Neural-network predictions for possibly hypothetical materials (not calculations):

With ML-r2SCAN, we obtain for monoclinic LuTeO4 (C2/m, no. 12) a total magnetic moment per atom of 0.000 Bohr magnetons per atom.